Estimates for ideal, clean interfaces

Formula & Method & Remark & Work of separation [J/m²] \\
\hline
orthorhombic Pd2B(010) on tetragonal Sr4As2O(001) & ML-predicted r2SCAN+rVV10 & this method failed a lab check: work of separation & 2 \\
MoC(10−10) (tungsten carbide structure) covered by Ag(001) & ML-predicted r2SCAN+rVV10 & this method has passed no lab check, and failed one on pairs that react & 2.6 \\